Estimates for ideal, clean interfaces

We ran ML-r2SCAN+rVV10 on the K(110)/Hf-ended orthorhombic perovskite-structured SrHfO3(101) interface (remark: this method failed a lab check: a work of adhesion's change between two substrates) and found that its work of separation is 0.69 J/m².
We ran ML-r2SCAN+rVV10 on fcc Cu(111) grown on Mn5Si3-type Y5Si3(0001) and found that its work of separation is 2.51 J/m².